amorphous Zr39Sc37Hf24 oxide; ML-r2SCAN+rVV10 (remark: a learned potential made the glass); mass density ρ$_m$: 5.99 g/cm³
tetragonal Ga$_2$Pt$_2$La (space group P4/nmm), (102) facet; ML-r2SCAN; surface energy σ: 1.20 J/m^2
V$_3$Sb/Si(110) interface; ML-r2SCAN with HSE06 band edges (remark: this method failed a lab check); Φ$_{Bn}$: 0.42 eV
rhombohedral Rh$_3$NiY$_2$ (space group R$\bar{3}$m); ML-r2SCAN; plasma frequency: 3.65 eV
Si0.71875Ge0.28125/Si0.40625Ge0.59375 on Ge(110); ML-HSE06+SOC (remark: this method failed a lab check); barrier height for electrons going from Si$_{0.71875}$Ge$_{0.28125}$ to Si$_{0.40625}$Ge$_{0.59375}$: 0.20 eV
a-TaTeH (atomic ratio Ta:Te:H = 57:7:36, density 1.826 g/cm³); ML-r2SCAN (remark: a learned potential made the glass); static dielectric constant: 16.4
C7H6N2 (space group P21); ML-r2SCAN+rVV10; m$_h$: 5.7 m0
KSb$_{0.5}$Nb$_{0.5}$O$_3$/Sr$_{0.5}$Ba$_{0.5}$TiO$_3$ heterojunction, strained to KNbO$_3$ (001); an ML model of a dielectric-dependent hybrid+SOC (remark: this method failed a lab check); barrier height for holes going from KNb$_{0.5}$Sb$_{0.5}$O$_3$ to Ba$_{0.5}$Sr$_{0.5}$TiO$_3$: -0.63 eV
Sc3CoO6 (space group C2); ML-r2SCAN; static relative permittivity: 14.9
SrMgTi10N14 (space group P2/m); ML-r2SCAN; estimated energy band gap: 0.00 eV
tetragonal Al$_3$FeTi$_4$ (space group P4/mmm); ML-r2SCAN; elastic shear modulus: 60 GPa
tetragonal neodymium oxyfluoride (space group P4/nmm), nitrogen-on-oxygen substitution ($\mathrm{N_{O}}$); ML-r2SCAN with HSE06 band edges (remark: further charges may be stable; 4f levels left out); charge-state transition level (−1/0) referenced to the VBM: 2.23 eV